None of the values below was calculated or measured; each is a machine-learned estimate of what the named method would yield. Some random noise has been added.

Entry for an extra C atom between lattice sites and the Bi_La substitutional defect on neighbouring sites in La2O3: ML-predicted HSE06 pair binding energy (neutral charge states, negative if unbound) = 4.1 eV.
For a vacancy decorated with one C and three Be on adjacent substitutional sites in Ge (Fd-3m) (remark: all defects neutral), we find the ML-predicted HSE06 cumulative binding energy to be about 1.8 eV.
[ML-predicted HSE06] The pair binding energy (energy of the isolated neutral defects minus that of the neutral pair) for the 1NN complex of the Pd_i defect with N at an interstitial site in 3C-SiC is 2.5 eV.
The ML-predicted HSE06 value of the binding energy (cost of moving the two defects far apart, all species neutral) for Be substituting for Si next to the Ni-on-Ge substitution in SiGe, ordered as zinc blende (the real alloy is random) is 0.5 eV.
As for substitutional Mg on the Ge site where ErSi (CrB type) meets Ge(110) (remark: an idealized interface), the interface segregation energy (lowest-energy interface site minus semiconductor bulk site) with ML-predicted r2SCAN comes out at -1.1 eV.
For the relaxed work of separation (cost per unit area of detaching the film, with the impurity on the more favourable face) for a layer of Cu3Au(111) on a substrate of Ni2Si(101) (Co2Si structure) with 1.4e15 Ti atoms per square centimetre sandwiched between them (remark: not checked against measurements), the ML-predicted r2SCAN value is 3.3 J/m2.
Going by ML-predicted HSE06, the pair binding energy (energy of the isolated neutral defects minus that of the neutral pair) for a single Si vacancy and In at a site normally held by Si on neighbouring sites in SiGe should be 1.6 eV.
Next is germanium containing a substitutional S atom and Ti substituting for Ge as nearest neighbours (remark: all defects neutral), where ML-predicted HSE06 puts the defect-pair binding energy at about 1.52 eV.
For a system consisting of orthorhombic Si2N2O with a vacant N site sitting right next to substitutional Ag on the N site, the ML-predicted HSE06 pairing energy (isolated neutral defects minus neutral pair, positive if bound) is 2.7 eV.
The ML-predicted HSE06 result for the pair dissociation energy (energy needed to split the neutral pair into isolated neutral defects) of Cl substituting for Si and one Pt atom in place of a host Si atom in adjacent positions in the Si lattice is 2.1 eV.
